Surrogate-model predictions for known or invented materials (not first-principles results)

When a stack of two Au₂I monolayers is calculated with ML-r2SCAN+rVV10 (remark: this method failed a lab check), the work of separation is 0.34 J/m².
We ran ML-r2SCAN+rVV10 on bilayer TaNi2TeS (remark: this method failed a lab check) and found that its work of separation is 0.37 J/m².
We ran ML-r2SCAN+rVV10 on a stack of two LaGeI monolayers (remark: this method failed a lab check) and found that its work of separation is 0.23 J/m².
We ran ML-r2SCAN+rVV10 on a stack of two Li₂Pt(OH)₆ monolayers (remark: this method failed a lab check) and found that its work of separation is 0.72 J/m².
We ran ML-r2SCAN+rVV10 on a stack of two ZnPTe₃ monolayers (remark: this method failed a lab check) and found that its work of separation is 0.28 J/m².
When a stack of two NbI₂Te₂ monolayers is calculated with ML-r2SCAN+rVV10 (remark: this method failed a lab check), the work of separation is 0.25 J/m².
When a stack of two NiBr₂ monolayers is calculated with ML-r2SCAN+rVV10 (remark: this method failed a lab check), the work of separation is 0.22 J/m².
When bilayer ZrGe3 is calculated with ML-r2SCAN+rVV10 (remark: this method failed a lab check), the work of separation is 0.42 J/m².
When bilayer ZrCl₃ (space group 151) is calculated with ML-r2SCAN+rVV10 (remark: this method failed a lab check), the work of separation is 0.19 J/m².
We ran ML-r2SCAN+rVV10 on a stack of two TiVS₄ monolayers (remark: this method failed a lab check) and found that its work of separation is 0.34 J/m².
When a stack of two Zr₂AsS₂ monolayers is calculated with ML-r2SCAN+rVV10 (remark: this method failed a lab check), the work of separation is 0.33 J/m².
We ran ML-r2SCAN+rVV10 on a stack of two Cr₃Te₄ monolayers (remark: this method failed a lab check) and found that its work of separation is 0.39 J/m².
We ran ML-r2SCAN+rVV10 on a stack of two CoNiS₄ monolayers (remark: this method failed a lab check) and found that its work of separation is 0.79 J/m².
We ran ML-r2SCAN+rVV10 on a stack of two LuSe₃ monolayers (remark: this method failed a lab check) and found that its work of separation is 0.39 J/m².
When a stack of two MnNb₂F₁₂ monolayers is calculated with ML-r2SCAN+rVV10 (remark: this method failed a lab check), the work of separation is 0.29 J/m².
We ran ML-r2SCAN+rVV10 on a stack of two NbO₂Cl monolayers (remark: this method failed a lab check) and found that its work of separation is 0.26 J/m².
We ran ML-r2SCAN+rVV10 on a stack of two CuI₂Br monolayers (remark: this method failed a lab check) and found that its work of separation is 0.26 J/m².
When bilayer YAgH2Se6 is calculated with ML-r2SCAN+rVV10 (remark: this method failed a lab check), the work of separation is 0.29 J/m².
We ran ML-r2SCAN+rVV10 on bilayer NbTe2I2 (remark: this method failed a lab check) and found that its work of separation is 0.24 J/m².
When bilayer PtI4 is calculated with ML-r2SCAN+rVV10 (remark: this method failed a lab check), the work of separation is 0.27 J/m².
When a stack of two GePS monolayers is calculated with ML-r2SCAN+rVV10 (remark: this method failed a lab check), the work of separation is 0.25 J/m².
When a stack of two ZrTeS monolayers is calculated with ML-r2SCAN+rVV10 (remark: this method failed a lab check), the work of separation is 0.28 J/m².
We ran ML-r2SCAN+rVV10 on bilayer Li2BrF(H2O) (remark: this method failed a lab check) and found that its work of separation is 0.47 J/m².
When a stack of two SrTe monolayers is calculated with ML-r2SCAN+rVV10 (remark: this method failed a lab check), the work of separation is 0.28 J/m².